These calculated values have been blurred a little, so none is exact.

When PbI2 on PtO2 (remark: this method failed a lab check: barrier for holes) is treated with approximate r2SCAN+rVV10 with HSE06 band edges, the barrier height for holes going from PtO$_2$ to PbI$_2$ is -1.68 eV.
Method: approximate r2SCAN+rVV10 with HSE06 band edges; property: barrier height for holes going from PtSe$_2$ to HfNCl; structure: HfNCl on PtSe2 (remark: this method failed a lab check: barrier for holes); value: 1.2 eV.
Question: For monolayer YOBr stacked on monolayer WSeTe (remark: this method failed a lab check: barrier for holes), what is the barrier height for holes going from WSeTe to YOBr in approximate r2SCAN+rVV10 with HSE06 band edges? Answer: 3.30 eV.
Our approximate r2SCAN+rVV10 with HSE06 band edges estimate of the barrier height for holes going from HfNCl to Mo$_{0.25}$W$_{0.75}$Se$_2$ for monolayer Mo$_x$W$_{1-x}$Se$_2$ (x = 0.25) stacked on monolayer HfNCl (remark: this method failed a lab check: barrier for holes) is about -2.0 eV.
In this work, the barrier height for holes going from SbI$_3$ to PbI$_2$ for monolayer PbI$_2$ stacked on monolayer SbI$_3$ (remark: this method failed a lab check: barrier for holes) at the approximate r2SCAN+rVV10 with HSE06 band edges level is about 0.40 eV.
For monolayer Mo$_x$W$_{1-x}$Te$_2$ (x = 0.25) stacked on monolayer PtTeS (remark: unreliable, as it has next to no gap; this method failed a lab check: barrier for holes), the barrier height for holes going from PtTeS to Mo$_{0.25}$W$_{0.75}$Te$_2$ at the approximate r2SCAN+rVV10 with HSE06 band edges level of theory is -1.27 eV.
For monolayer ZrNBr stacked on monolayer HfS$_3$ (remark: this method failed a lab check: barrier for holes), the approximate r2SCAN+rVV10 with HSE06 band edges barrier height for holes going from HfS$_3$ to ZrNBr is about 0.1 eV.
Based on approximate r2SCAN+rVV10 with HSE06 band edges, the barrier height for holes going from MoSe$_2$ to Mo$_{0.5}$W$_{0.5}$Se$_2$ for monolayer Mo$_x$W$_{1-x}$Se$_2$ (x = 0.5) stacked on monolayer MoSe$_2$ (remark: this method failed a lab check: barrier for holes) is estimated at -0.19 eV.
The approximate r2SCAN+rVV10 with HSE06 band edges functional places the barrier height for holes going from PtTe$_2$ to PtSSe for monolayer PtSSe stacked on monolayer PtTe$_2$ (remark: this method failed a lab check: barrier for holes) at about 0.9 eV.
When PdS2 on ZrSeS (remark: this method failed a lab check: barrier for holes) is treated with approximate r2SCAN+rVV10 with HSE06 band edges, the barrier height for holes going from ZrSeS to PdS$_2$ is about -0.38 eV.
